Estimates, from a fitted model

Columns: ML-estimated refractive index n; ML-estimated elastic modulus E [GPa]; ML-estimated Debye temperature θ_D [K]
AuCl<sub>6</sub>Cs | 1.92, 13.8, 130
HoPrO<sub>3</sub> | 2.09, 183, 400
Cs<sub>0.6</sub>K<sub>0.4</sub>F | 1.45, 33.2, 210
Ga<sub>2</sub>GeO<sub>2.7</sub>F<sub>3.3</sub>H<sub>0.09</sub> | 1.72, 109, 410
Zn<sub>2</sub>CuP<sub>2</sub>O<sub>8</sub> | 1.72, 100, 430
Al<sub>5</sub>Nd<sub>3</sub>BAsO<sub>16</sub> | 1.80, 167, 540
CuZn<sub>2</sub>Sb<sub>2</sub>O<sub>8</sub> | 2.01, 153, 440
F<sub>3</sub>LiZn | 1.47, 97, 460
Ba<sub>2</sub>H<sub>6</sub>N<sub>4</sub>O<sub>15</sub> | 1.60, 28.8, 270
MgLi<sub>6</sub>S<sub>4</sub>O<sub>16</sub> | 1.51, 64, 490
NdZrAgO4 | 2.17, 129, 360
DyAg0.95Na0.05Te2 | 3.35, 55, 180
Zr<sub>3</sub>K<sub>7</sub>ICl<sub>18</sub> | 1.69, 19.9, 190
CaZn<sub>0.8</sub>Mn<sub>0.2</sub>Si<sub>2</sub>O<sub>6</sub> | 1.71, 150, 560
SrNa2Cu(VO4)2 | 1.90, 80, 400
Mn<sub>2</sub>CoS<sub>2</sub>O<sub>14</sub>Te<sub>2</sub> | 1.77, 72, 340